{"compound": "amorphous SiO2/HfO2 with an oxide layer of 75% Tb and 25% Be", "method": "ML-DFT-r2SCAN", "remark": "a learned potential made the glass; this method failed a lab check; the HfO2 is largely crystalline", "threshold shift [V]": -0.33}